crystal; symmetry; system; functional; remark; result
Li4NiTeO6; P-1, #2; -; ML-r²SCAN+U and HSE06; -; static dielectric constant ε0 12.7
GaSbO3; P2_1/c, #14; -; ML-r²SCAN+rVV10; -; hole mass 2.14 mₑ
Sr3Ca3SnS8; P-1, #2; -; ML-DFT-r2SCAN; -; electronic dielectric permittivity εel (r2SCAN meta-GGA) 4.91
Zr3Ga2Au; P4/mmm, #123; -; ML-DFT-r2SCAN; -; shear modulus 42.5 GPa
a-HfO2–La2O3–SiO2 (82.4 mol% HfO2, 9.9 mol% La2O3, 7.7 mol% SiO2); -; -; ML-r²SCAN+rVV10; a learned potential made the glass; ρ 8.36 g/cm³
C9H13N5O6; P-1; -; ML-r²SCAN+rVV10; -; electron effective mass 9.4 mₑ
Mo(110) on TiO2-ended BaTiO3(001) (cubic perovskite structure); -; -; ML-r²SCAN+rVV10; this method failed a lab check; W_sep 2.52 J m-2
Co4NiIn5; Amm2, #38; (100) face; ML-DFT-r2SCAN; -; specific surface energy 1.05 J m-2
Ba2As2S5; Pca2_1, #29; -; ML-r²SCAN+rVV10; -; hole mass 1.17 mₑ
V12ZnCrSn2; P3m1, #156; -; ML-DFT-r2SCAN; -; predicted VBM–CBM gap 0.00 eV
Li(110) deposited on SnO2(100); -; -; ML-r²SCAN+rVV10; this method failed a lab check; W_sep 3.19 J m-2
film of Ca4As2O(001) on Cu2ZnSnS4(100); -; -; ML-r²SCAN+rVV10 with HSE06 band edges; -; valence band offset ΔEv (positive if lower in Cu2ZnSnS4) 0.56 eV